Estimates for ideal, clean interfaces

Task: estimate the ML-estimated r2SCAN+rVV10 result for a TaMoN (001) (P4/nmm)/MoB2 (10-14) (R-3m) stack.
Answer: work per unit area to separate the interface into two free surfaces 2.5 J/m²

Q: What does ML-estimated r2SCAN+rVV10 give for Pnma PtGe(001) on Fm-3m NaBr(100) (remark: this method failed a lab check: work of separation)?
A: The work per unit area to separate the interface into two free surfaces is 0.3 J/m².

Task: estimate the ML-estimated r2SCAN+rVV10 result for the Mo (110)/TaB (111) interface (remark: this method has passed no lab check, and failed one on pairs that react).
Answer: reversible work per unit area to separate the interface into two free surfaces 5.1 J/m²

Q: What does ML-estimated r2SCAN+rVV10 give for a Bi (0001) (R-3m)/Ru7B3 (10-10) (P6_3mc) stack?
A: The work per unit area to separate the interface into two free surfaces is 2.1 J/m².